Estimates for ideal, clean interfaces

surrogate r2SCAN+rVV10 run on RuP₂ (101) covered by cubic GeTe (100) finished: W_sep = 1.65 J/m²
surrogate r2SCAN+rVV10 run on Pm-3m CuAu3(111) on P3112 V6C5(0001) finished: W_sep = 3.43 J/m²
surrogate r2SCAN+rVV10 run on CdZnTe₂ (100) [zincblende (110)] covered by NbB₂ (101̄1) (remark: this method failed a lab check: work of separation) finished: W_sep = 0.93 J/m²
surrogate r2SCAN+rVV10 run on IrGe (101) covered by Pt₂Te₃ (0001) finished: W_sep = 1.11 J/m²
surrogate r2SCAN+rVV10 run on BaZnO₂ (101̄2) covered by FePd (001) (remark: this method failed a lab check: work of separation) finished: W_sep = 2 J/m²
surrogate r2SCAN+rVV10 run on GaSe (0001) (P6₃/mmc) covered by HfRu (110) (remark: this method failed a lab check: work of separation) finished: W_sep = 1.11 J/m²
surrogate r2SCAN+rVV10 run on Im-3m W(100) on P6/mmm ThIr5(10-10) finished: W_sep = 5.73 J/m²
surrogate r2SCAN+rVV10 run on Ga (010)/B₂O₃ (011̄1) interface (remark: this method failed a lab check: a work of adhesion's change between two substrates) finished: W_sep = 0.19 J/m²
surrogate r2SCAN+rVV10 run on YbSi₂ (112̄0) covered by Zr₂Si (211) finished: W_sep = 2.39 J/m²
surrogate r2SCAN+rVV10 run on P63/mmc TaS2(0001) on P3121 Te(10-10) (remark: this method failed a lab check: work of separation) finished: W_sep = 0.38 J/m²
surrogate r2SCAN+rVV10 run on YPtSb (110) covered by TiSi₂ (111) (Fddd) (remark: this method failed a lab check: work of separation) finished: W_sep = 1.9 J/m²
surrogate r2SCAN+rVV10 run on Al (001)/β-silicon nitride-type Si₃N₄ (0001) interface (remark: this method failed its lab check) finished: W_sep = 1.62 J/m²
surrogate r2SCAN+rVV10 run on Ta₂C (0001) covered by TaRu (110) finished: W_sep = 5.59 J/m²
surrogate r2SCAN+rVV10 run on OsAl₂ (101) covered by NbP (103) (remark: this method failed a lab check: work of separation) finished: W_sep = 2.71 J/m²
surrogate r2SCAN+rVV10 run on Rb₂CaH₄ (001) covered by CsHgF₃ (110) finished: W_sep = 0.33 J/m²
surrogate r2SCAN+rVV10 run on HfB₁₂ (100) covered by Mo₂GaC (0001) finished: W_sep = 5.21 J/m²